Neither calculated nor measured, every value below is a machine-learned model's estimate of what the named method would find. Some random noise has been added.

For the As_Si substitutional defect at the Re/Si(110) interface (remark: an idealized interface), the dopant segregation energy expected from ML-estimated r2SCAN is -0.6 eV.
Estimated relaxed work of separation (impurity left on the energetically preferred surface) for an interface holding an amount of B equivalent to 0.42 ML between Os(0001) and rutile-type GeO2(110) (remark: not checked against measurements) (ML-estimated r2SCAN): 1.26 J/m2.
Turning to a substitutional Ga atom in the interfacial region of YRh2/SiGe(001) (remark: an idealized interface), the ML-estimated r2SCAN interfacial dopant segregation energy amounts to -0.83 eV.
For the segregation energy (negative when the best interface site is more stable than a site inside the semiconductor) for the P-on-Si substitution placed at the ScCo (relaxed from COD 1523971)-on-Si(110) interface (remark: an idealized interface), the ML-estimated r2SCAN value is about -2.3 eV.
Density functional theory with ML-estimated r2SCAN+rVV10 puts the impurity-modified work of separation for a layer of Sb(0001) on a substrate of TaN(10-11) (ε-TaN structure) with S at an areal density of 13.5 nm^-2 sandwiched between them (remark: this method has passed no lab check, and failed one on pairs that react) at 0.59 J/m².
We consider the SbAsV complex in Si, for which the ML-estimated HSE06 total binding energy (fully separated minus clustered, neutral charge states throughout) is 3.2 eV.
With exchange and correlation described by ML-estimated HSE06, the binding energy (energy released when two neutral defects form a neutral pair) for interstitial Ta and B at a site normally held by Hf on neighbouring sites in monoclinic HfO2 is about 7.3 eV.
Note that the ML-estimated r2SCAN best-site segregation energy for a substitutional Al atom located at the Ge(111)/TiGe2 boundary (remark: an idealized interface) is -0.37 eV.
The predicted impurity-modified work of separation for the Au(111)/B-ended CuAl2-type W2B(001) boundary decorated with 9.7e14 S atoms per square centimetre (remark: not checked against measurements), using ML-estimated r2SCAN, is 0.10 J/m2.
Question: For Sr on the Ge sublattice next to the Fe-on-Ge substitution in SiGe, ordered as zinc blende (the real alloy is random), what is the pair binding strength (energy by which the neutral pair lies below its separate neutral constituents) in ML-estimated HSE06? Answer: 0.95 eV.
Result for a defect pair in TiO2 (I41/amd) with Mn at an interstitial site next to one Ru atom in place of a host Ti atom (remark: all defects neutral), ML-estimated HSE06 level, pair binding energy: about 3.4 eV.
According to ML-estimated HSE06, the pair binding energy (neutral charge states, negative if unbound) for a complex of an extra Mn atom between lattice sites and a single Ta atom replacing Hf at nearest-neighbour separation in Hf0.5Zr0.5O2 in hafnia's polar orthorhombic form, with Hf and Zr in alternate (001) planes equals 1.02 eV.
With the ML-estimated HSE06 functional, the incremental interstitial binding energy for a monovacancy with three Be substituted in its first shell in germanium with interstitial C attached (remark: all defects neutral) works out to 4.3 eV.
The ML-estimated HSE06 value of the pair binding strength (energy by which the neutral pair lies below its separate neutral constituents) for a vacancy on the O sublattice and an interstitial O atom on neighbouring sites in ZnO (P63mc) is about 5.66 eV.
